However they are worded, all statements below give machine-learned estimates of the named method's results, not calculations or measurements. Some random noise has been added.

Within ML-HSE06, the association energy (energy released on pairing, with all species neutral) for the O vacancy and substitutional La on the Sn site side by side in SnO (P4/nmm) comes to 0.4 eV.
If you need the defect-defect binding energy for a defect pair in silicon with interstitial Ta next to Cu at a site normally held by Si (remark: all defects neutral), ML-HSE06 gives 2.1 eV.
The ML-r2SCAN+rVV10 data give the impurity-modified work of separation for the interface between Sn(100) and Ga2O3(100) (β-gallia structure) containing Cl impurities at 1.1e15 cm⁻² (remark: this method failed a lab check: a work of adhesion's change between two substrates) as about 0.4 J/m2.
Method: ML-r2SCAN; property: relaxed separation work (lower of the values for leaving the impurity on the film or on the substrate); structure: Ru(0001) deposited over 1.4e15 atoms/cm² of Si on LiAlO2(100) (γ-LiAlO2 structure) (remark: not checked against measurements); value: about 0.4 J/m2.
The short answer is that the ML-r2SCAN+rVV10 interfacial work of separation (both surfaces relaxed, impurity retained by the one that binds it more strongly) for the Sb(0001)-on-Ta2O5(100) (B-type pentoxide structure) interface carrying 1.1e15 H atoms per square centimetre (remark: this method failed a lab check: a work of adhesion's change between two substrates) is 0.3 J/m².
Evaluating the best-site segregation energy for the As-on-Si substitution in the interfacial region of HfSi2 (C49)/SiGe(001) (remark: an idealized interface) with ML-r2SCAN gives -1.9 eV.
Result for the defect in germanium made by adding interstitial Ni to the vacancy-dopant cluster BeV, ML-HSE06 level, interstitial detachment energy (cost of moving the added interstitial far from the cluster, all species neutral): 2.8 eV.
[ML-r2SCAN] The segregation energy per dopant atom for AuCu (relaxed from COD 9004223) on Si(001) with one Sb atom in place of a host Si atom at the interface (remark: an idealized interface) is -0.8 eV.
If ML-r2SCAN is used for a single Nb interstitial at the Ga/Ge(001) interface (remark: an idealized interface), the resulting interface segregation energy (lowest-energy interface site minus semiconductor bulk site) is about -2.5 eV.
Modelling Be at a site normally held by Ge in the interfacial region of Rh/Ge(001) (remark: an idealized interface) with ML-r2SCAN, one finds that the minimum segregation energy (interface minus semiconductor interior, at the most favourable site) is about -0.85 eV.
The table lists the ML-r2SCAN best-site segregation energy for the amorphous Hf0.7Ga0.3O1.85/SiGe3(001) interface with a substitutional N atom (remark: an idealized interface; a learned potential made the glass) as -1.6 eV.
Note on a defect pair in Ge (Fd-3m) with interstitial Pd next to Cd substituting for Ge (remark: all defects neutral): defect-pair binding energy with ML-HSE06 is 1.2 eV.
